Task: estimate the ML-r²SCAN result for a-Y0.91Ta0.09O1.59 (remark: a learned potential made the glass).
Answer: formation energy -3.46 eV/atom

Q: What does ML-r²SCAN give for a-Si0.69La0.26Ti0.05OxNy (N/(N+O) = 0.09) (remark: a learned potential made the glass)?
A: The formation energy is -2.97 eV/atom.

Q: What does ML-r²SCAN give for a-Ta0.55Sc0.32Y0.13OxNy (N/(N+O) = 0.2) (remark: a learned potential made the glass)?
A: The formation energy is -2.73 eV/atom.

Q: What does ML-r²SCAN give for amorphous Mg60Y33As7 oxide (remark: a learned potential made the glass)?
A: The formation energy is -3.05 eV/atom.

Task: estimate the ML-r²SCAN result for a-Ti0.74Si0.26O2 (remark: a learned potential made the glass).
Answer: formation energy -2.88 eV/atom

Task: estimate the ML-r2SCAN+D3 result for a-Ga14Ge19Se36Te31 (remark: a learned potential made the glass).
Answer: formation energy -0.20 eV/atom

Q: What does ML-r²SCAN give for a-Si0.73Ti0.14Y0.13OxNy (N/(N+O) = 0.29) (remark: a learned potential made the glass)?
A: The formation energy is -2.45 eV/atom.

Q: What does ML-r²SCAN give for a-Sc0.5Si0.5OxNy (N/(N+O) = 0.35) (remark: a learned potential made the glass)?
A: The formation energy is -2.57 eV/atom.